Estimates, from a fitted model

For each compound: ML-estimated atomic volume Ω [Å³]; ML-estimated thermal conductivity [W/m·K]; ML-estimated modulus of elasticity [GPa]; ML-estimated bulk modulus [gigapascals]
MgBa2SO6 | 13.39, 3.0, 141, 103
SrMn2S0.4O7.6 | 13.96, 1.8, 59, 53
Li3BSe3 [#11] | 21.2, 2.0, 24.1, 17.6
Ba4Bi2PtS3O18 | 15.54, 1.1, 64, 62
Zr2N2O | 12.31, 9, 258, 209
VCs2H6O10 | 13.68, 0.9, 18.9, 19.0
SrP2Ir2O9 [#36] | 12.60, 3.7, 117, 88
CaFFeP | 15.18, 4.2, 116, 83
Zn3Sr6Si7O23 | 13.60, 2.4, 120, 102
Al2FeSe4 | 23.2, 2.9, 55, 40.6
Mo2O10Rb2W | 16.48, 1.5, 45.7, 36.5
ZrCsF5 | 17.58, 1.2, 31.3, 21.3
ClIO4 | 17.11, 1.5, 29.6, 18.2
Pd6MoCs2 | 20.7, 6.7, 70, 77
CrC5SeO7 | 16.32, 4.1, 26.7, 19.1
LiNd2C2N4F3 | 12.46, 2.3, 93, 87
Fe4Al8Ba | 16.17, 10, 156, 96
C4O4P2S4Cl3 | 20.7, 2.0, 11.4, 7.0
Ni7Hg3Ba2O14 | 12.74, 2.6, 102, 105
BiNiHoBaSb | 28.1, 6.7, 70, 49.7
BaGa2Au2 [I4/mmm] | 22.8, 16, 62, 65
SnCaGaSrN | 23.2, 2.0, 87, 57
Mn12Gd7Ca8Pb8O39 | 13.85, 1.6, 139, 107
Ta2CdS18O6N12F12 | 18.44, 1.4, 17.0, 11.3
AlCoTeO6 | 9.77, 12, 316, 205
HgErCsSe3 | 30.4, 0.58, 40.5, 28.8
MnSm3O7 | 13.08, 1.7, 186, 156
Ti2SO7 | 12.58, 3.3, 112, 66
Zn0.95Cd0.05Te | 28.3, 6.4, 59, 49.5
CuVSmF | 16.18, 3.1, 104, 90
Tb2Co0.16Ni1.84Sn | 19.89, 15, 102, 89
Cr0.7Fe0.3B | 8.47, 22, 411, 246